Values estimated by a neural network for known or invented materials (not calculations).

We ran ML-PBEsol on orthorhombic Zr3Ni9P7Rh7 (space group Pnma) and found that its Young's modulus E is 224 GPa.
We ran ML-r2SCAN+SOC on tetragonal Li2AlNb2VO10 (space group I4/m) and found that its CB spin-splitting coefficient α is 0.0000 eV Å.
We ran ML-r2SCAN+rVV10 on tetragonal CaZnSn2P4 (space group I-4) and found that its Pugh's ratio B/G is 3.62.
We ran ML-r2SCAN+U on triclinic Cu3Si6Ni18Te15O28 (space group P-1) and found that its highest magnetic moment on any atom is 1.44 Bohr magnetons.